Machine-learning estimates, not calculations

P42/mnm CrO2(100) on Pm-3n Nb3Ge(110) was studied in ML-estimated r2SCAN+rVV10, where its work of separation equals 4.2 J/m².